monolayer ZrS2 on Ni(100); ML-r²SCAN+rVV10; unrelaxed interfacial cleavage energy 2.08 J m-2
monolayer MoSSe (S side down) on Tl(0001); ML-r²SCAN+rVV10; unrelaxed interfacial cleavage energy 0.53 J m-2
WSe2 monolayer/Sb (0001); ML-r²SCAN+rVV10; unrelaxed interfacial cleavage energy 0.26 J m-2
antimonene monolayer/Ru (11-20); ML-r²SCAN+rVV10; unrelaxed interfacial cleavage energy 4.67 J m-2
monolayer SnS2 on Td-MoTe2; ML-r²SCAN+rVV10; unrelaxed interfacial cleavage energy 0.24 J m-2
SnS monolayer/Mg (10-10); ML-r²SCAN+rVV10; unrelaxed interfacial cleavage energy 0.66 J m-2
phosphorene monolayer/Ir (111); ML-r²SCAN+rVV10; unrelaxed interfacial cleavage energy 3.42 J m-2
Bi2Se3 monolayer/Au (100); ML-r²SCAN+rVV10; unrelaxed interfacial cleavage energy 0.76 J m-2
monolayer SnSe2 on RuO2(110); ML-r²SCAN+rVV10; unrelaxed interfacial cleavage energy 0.38 J m-2
GaSe monolayer/TiS2; ML-r²SCAN+rVV10; unrelaxed interfacial cleavage energy 0.25 J m-2
monolayer α-In2Se3 (tetrahedral In down) on CoSi2(110); ML-r²SCAN+rVV10; unrelaxed interfacial cleavage energy 0.82 J m-2
antimonene monolayer/Pt (110); ML-r²SCAN+rVV10; unrelaxed interfacial cleavage energy 3.27 J m-2